Estimates for ideal, clean interfaces

We ran estimated r²SCAN+rVV10 on cubic RbCl(100) on a cubic YN(100) substrate and found that its ideal work of separation (W_sep) is 0.3 J/m^2. When tetragonal Ni3P(100) on a fcc Au(110) substrate is calculated with estimated r²SCAN+rVV10, the ideal work of separation (W_sep) is 2.7 J/m^2. We ran estimated r²SCAN+rVV10 on cubic YH2(111) on a hexagonal CuS(0001) substrate and found that its ideal work of separation (W_sep) is 3.3 J/m^2. We ran estimated r²SCAN+rVV10 on Co(0001) on top of Ti-terminated Ti2SnC(0001) (remark: this method has passed no lab check, and failed one on pairs that react) and found that its separation work is 4.9 J/m^2.